Estimates for ideal, clean interfaces

SiO<sub>2</sub>(100) (P4<sub>1</sub>2<sub>1</sub>2)/CaO(100) (Fm-3m) stack | ML-predicted r²SCAN+rVV10 | work of separation W<sub>sep</sub> 2.34 J m⁻²
Ba<sub>3</sub>SnO(110) (Pm-3m)/Ti(0001) (P6<sub>3</sub>/mmc) stack | ML-predicted r²SCAN+rVV10 | work of separation W<sub>sep</sub> 1.42 J m⁻²
ScRh<sub>3</sub>(110) (Pm-3m)/Hf(0001) (P6<sub>3</sub>/mmc) stack | ML-predicted r²SCAN+rVV10 | work of separation W<sub>sep</sub> 5.86 J m⁻²
ThTe(110) (Pm-3m)/YMg(110) (Pm-3m) stack | ML-predicted r²SCAN+rVV10 | work of separation W<sub>sep</sub> 1.83 J m⁻²